Approximate values from a learned model for materials that may not exist (not first-principles results)

* SrSc₂Cu₂ [P4/mbm, no. 127]: ML-r2SCAN meta-GGA unscreened plasma energy (minimum over polarisation directions) 2.3 eV
* Tb₂InSb₃ [P4̄m2, no. 115]: ML-r2SCAN meta-GGA unscreened plasma energy (minimum over polarisation directions) 2.1 eV
* Sc₆In₄Se₃S₅ [P4/nmm, no. 129]: ML-r²SCAN+rVV10 unscreened plasma energy (minimum over polarisation directions) 0.8 eV
* Sr₂DyGa₃Si₄ [P4̄m2, no. 115]: ML-r2SCAN meta-GGA unscreened plasma energy (minimum over polarisation directions) 1.9 eV
* SrSc₃Sn₅C [P6̄, no. 174]: ML-r2SCAN meta-GGA unscreened plasma energy (minimum over polarisation directions) 2.0 eV
* Rh₅PdAg₆ [Cmmm, no. 65]: ML-r2SCAN meta-GGA unscreened plasma energy (minimum over polarisation directions) 3.7 eV
* LaMgGa₄ [C2/m, no. 12]: ML-r2SCAN meta-GGA unscreened plasma energy (minimum over polarisation directions) 3.2 eV
* Ce₂BSe [I4₁/amd, no. 141]: ML-r²SCAN+rVV10 unscreened plasma energy (minimum over polarisation directions) 1.3 eV
* Zr₄InSbN₂ [P6̄m2, no. 187]: ML-r2SCAN meta-GGA unscreened plasma energy (minimum over polarisation directions) 2.8 eV
* ScMg2Ga3 [Cmmm]: ML-r2SCAN meta-GGA unscreened plasma energy (minimum over polarisation directions) 5.3 eV
* Sb₄AgBi₅ [R3̄m, no. 166]: ML-r2SCAN meta-GGA unscreened plasma energy (minimum over polarisation directions) 6.1 eV
* CuPt₂ [P4/mmm, no. 123]: ML-r2SCAN meta-GGA unscreened plasma energy (minimum over polarisation directions) 6.0 eV